Estimated by a model fitted to DFT

Formula & Functional & Remark & Ideal work of separation [J/m²] \\
\hline
Pm$\bar{3}$m TbMg(111)/P6$_3$/mmc CrSb(0001) & estimated r2SCAN+rVV10 & - & 2.4 \\
rhombohedral RbHoSe$_{2}$ (10-11) covered by cubic thallium hexachloroplatinate (110) & estimated r2SCAN+rVV10 & - & 0.4 \\
P63/mmc Cr2AlC(10-10) on P63/mmc PtSb(10-10) & estimated r2SCAN+rVV10 & - & 1.5 \\
P6$_3$/mmc La(0001)/Fm$\bar{3}$m YH$_2$(111) & estimated r2SCAN+rVV10 & - & 1.7 \\
Cmc2$_1$ WP$_2$(021)/Pnma ZrGe(010) & estimated r2SCAN+rVV10 & - & 2.3 \\
I4/mmm TiAl$_3$(001)/Im$\bar{3}$m Ta(110) & estimated r2SCAN+rVV10 & - & 4.7 \\
Pm$\bar{3}$m PrHg(110)/R$\bar{3}$m Sr$_3$V$_2$O$_8$(01$\bar{1}$2) & estimated r2SCAN+rVV10 & this method failed a lab check: work of separation & 1.3 \\
P4/mmm TiAl(101)/Pm$\bar{3}$m AuZn(110) & estimated r2SCAN+rVV10 & - & 3 \\